Please note that all values here are machine-learned estimates of the indicated method's results, not actual calculations or measurements. Some random noise has been added.

The estimated HSE06 hybrid DFT binding energy (positive if they attract) (between neutral defects) for the C–Cl complex (C_i–Cl_i) in cubic ZnTe is about 2.0 eV.
Estimated HSE06 hybrid DFT predicts the binding energy (positive if they attract) (between neutral defects) for vanadium replacing aluminum adjacent to a lanthanum vacancy in rhombohedral lanthanum aluminate (R-3c) to be 4.6 eV.
[estimated HSE06 hybrid DFT] The binding energy (positive if they attract) (between neutral defects) for a palladium–rhenium defect pair (Pd$_\text{i}$–Re$_\text{C}$) in cubic diamond (C) is 4.6 eV.
Within estimated HSE06 hybrid DFT, the E_bind (isolated defects minus complex) for neutral defects for a complex of vanadium at the Zn position and Ru at an interstitial site in wurtzite zinc oxide (P6₃mc, No. 186) comes to 2.0 eV.
The estimated HSE06 hybrid DFT number for the neutral binding energy (referenced to the two isolated neutral defects, positive if pairing is favoured) of an extra hydrogen atom on the monolayer and the tungsten adatom in adjacent positions in the 1L MoTe2 lattice is 1.2 eV.
Estimated E_bind (positive means attraction) for neutral defects for a vacancy of O next to Mg on Hf's site in HfSiO4 (I41/amd) (estimated HSE06 hybrid DFT): 5.6 eV.
With estimated HSE06 hybrid DFT, the pairing energy for neutral defects (energy cost of separating the pair) for the (Crᵢ–Br_O) defect complex in α-stannous oxide is -0.7 eV.
For the binding energy (positive if they attract) (between neutral defects) of a N–Cl defect pair (N_Se–Clᵢ) in zinc-blende ZnSe (#216), estimated HSE06 hybrid DFT yields 1.9 eV.
For a complex of Pt in an interstitial position and O-site S in cubic In₂O₃, we find the estimated HSE06 hybrid DFT binding energy (positive if they attract) (between neutral defects) to be 1.12 eV.
